# ML estimates for possibly hypothetical materials

According to ML-r2SCAN meta-GGA, the (01-12) surface plane of rhombohedral ordered Hg$_{0.5}$Mg$_{0.5}$O [R-3m, rhombohedral] (from the bulk band edges) has an ionization potential (IP) of 6.16 eV.

According to ML-r²SCAN+rVV10, the (131) surface plane of monoclinic La$_{2}$HgS$_{4}$ [C2/m, monoclinic] (from the bulk band edges) has an ionization potential (IP) of 5.75 eV.

According to ML-r2SCAN meta-GGA, the (010) surface plane of orthorhombic KAsO$_{3}$ [P2$_{1}$2$_{1}$2$_{1}$, orthorhombic] (from the bulk band edges) has an ionization potential (IP) of 8.02 eV.

According to ML-HSE06 hybrid DFT, the (001) surface plane of monoclinic C$_{12}$H$_{18}$N$_{4}$Se$_{2}$ [C2/c, monoclinic] (from the bulk band edges) has an ionization potential (IP) of 5.51 eV.